{"formula": "ZrWSi", "sg": "Pnma", "xc": "ML-r2SCAN+rVV10", "formation energy [eV per atom]": -0.7}
{"formula": "GaYSe", "sg": "Pnma", "xc": "ML-vdW-DF3-opt2", "formation energy [eV per atom]": -1.3}